Surrogate-model predictions

face-centered cubic Pb(100)/rhombohedral MoB2(10-14) stack by estimated r2SCAN+rVV10 -> ideal work of separation (W_sep) 1.67 J m⁻²
tetragonal MnIr(101)/cubic Laves phase LuIr2(111) stack by estimated r2SCAN+rVV10 -> ideal work of separation (W_sep) 4.63 J m⁻²
tetragonal Hf3Si2(110)/M'-type GdTaO4(010) stack by estimated r2SCAN+rVV10 (remark: this method failed a lab check: work of separation) -> ideal work of separation (W_sep) 2.18 J m⁻²
orthorhombic SrZnO2(101)/cotunnite-type BaH2(001) stack by estimated r2SCAN+rVV10 -> ideal work of separation (W_sep) 1.07 J m⁻²
Fm-3m Co(100) on Fd-3m ZnAl2S4(111) by estimated r2SCAN+rVV10 (remark: this method failed a lab check: work of separation) -> ideal work of separation (W_sep) 1.48 J m⁻²
P63/m Si3N4(10-10) on P-3m1 BaMg2As2(0001) by estimated r2SCAN+rVV10 -> ideal work of separation (W_sep) 1.89 J m⁻²
Si2N2O(010) with an Al3Sc(111) overlayer by estimated r2SCAN+rVV10 (remark: this method failed its lab check) -> separation work 2.08 J m⁻²
monoclinic TaAs2(20-1)/monoclinic HfTe3(001) stack by estimated r2SCAN+rVV10 -> ideal work of separation (W_sep) 0.44 J m⁻²
C2/m TaSb2(001) on Fm-3m PtSn2(110) by estimated r2SCAN+rVV10 -> ideal work of separation (W_sep) 2.04 J m⁻²
rutile-structured TiO2(101) with a Ba(110) overlayer by estimated r2SCAN+rVV10 (remark: this method failed a lab check: a work of adhesion's change between two substrates) -> separation work 1.66 J m⁻²
P63/mmc Tm(0001) on Immm LiC(101) by estimated r2SCAN+rVV10 (remark: this method failed a lab check: work of separation) -> ideal work of separation (W_sep) 1.51 J m⁻²
face-centered cubic Pt(100)/cubic SrHg(111) stack by estimated r2SCAN+rVV10 -> ideal work of separation (W_sep) 3.12 J m⁻²